Task: estimate the ML-r2SCAN result for Rh2Ge deposited on AlGaAs2 (110).
Answer: energy per unit interface area 0.59 J m⁻²

Q: What does ML-r2SCAN give for Nb5Si3 deposited on InAlP2 (001)?
A: The energy per unit interface area is 0.74 J m⁻².

Task: estimate the ML-r2SCAN result for Tl deposited on ZnO (10-10).
Answer: energy per unit interface area 0.91 J m⁻²

Q: What does ML-r2SCAN give for ZrGa2 deposited on Si (111), with interfacial Hf?
A: The energy per unit interface area is 0.48 J m⁻².